ML-DFT-r2SCAN predicts that a (1 1 2)-oriented surface of CaMg4Si3 in P4/mmm has an electron work function of 3.94 eV. ML-DFT-r2SCAN gives La3Y4ScIn9Sn in P1 an ω_p of 2.72 eV. ML-r2SCAN+D3 gives a-As0.29S0.71 (remark: a learned potential made the glass) a predicted band gap excluding tail states of 2.15 eV. ML-r2SCAN+D3 predicts that amorphous As42Se12Te46 (remark: a learned potential made the glass) has a formation energy E_f of 0.10 eV atom⁻¹.